formula & symmetry & theory & ε$_{s}$ \\
\hline
NiAl$_{2}$C$_{2}$ & No. 164 & ML-DFT-r2SCAN & 22.2 \\
Y2Cu3ReO9 & Fdd2 & ML-r2SCAN and HSE06 & 18.0 \\
BaAl$_{4}$As$_{2}$O$_{12}$ & No. 87 & ML-DFT-r2SCAN & 10.9 \\
FeSn$_{4}$P$_{4}$ & No. 1 & ML-DFT-r2SCAN & 24.7 \\
CaMn$_{3}$O$_{6}$ & No. 5 & ML-r2SCAN+U, with HSE06's ε∞ & 12.3 \\
Ba$_{2}$FeF$_{6}$ & No. 64 & ML-r2SCAN+U and HSE06 & 11.1 \\
TlCeTe$_{2}$ & No. 166 & ML-r2SCAN and HSE06 & 19.6 \\
dicalcium diarsenate & No. 14 & ML-DFT-r2SCAN & 8.9 \\
BiHfSbO$_{6}$ & No. 149 & ML-DFT-r2SCAN & 34.8 \\
BiAmV2O8 & I-4m2 & ML-r2SCANh & 23.3 \\
BeSrSi2P4 & I-4 & ML-DFT-r2SCAN & 14.3 \\
SrPF$_{7}$ & No. 11 & ML-DFT-r2SCAN & 6.41 \\
ZnCdS$_{2}$ & No. 33 & ML-r2SCAN and r2SCAN+rVV10 & 8.7 \\
GeIBr & No. 156 & ML-r2SCAN and r2SCAN+rVV10 & 30.5 \\
In7SiGe2IrO12 & P3 & ML-DFT-r2SCAN & 17.2 \\
AlMoO(PO$_{4}$)$_{2}$ & No. 130 & ML-r2SCAN+U and HSE06 & 5.48 \\